Surrogate-model predictions for real and hypothetical materials (not first-principles results)

1. calcium platinum germanide (CaPt2Ge2) (space group I-4m2): ML-r2SCAN plasma frequency ω_p 4.68 eV